Approximate values from a learned model for materials that may not exist (not calculations)

compound & functional & remark & valence-band edge of the first layer above that of the second layer [eV] \\
\hline
junction between In0.3125Al0.125Ga0.5625As0.25P0.75 and Al0.1875In0.8125P, coherently strained to (001)-oriented GaAs & ML-HSE06+SOC & this method failed a lab check & 0.08 \\